P42/mnm MgF2(100) on P63/mmc Zr2N2S(10-10)
functional: ML-r2SCAN+rVV10
remark: this method failed a lab check
separation work: 0.76 J/m^2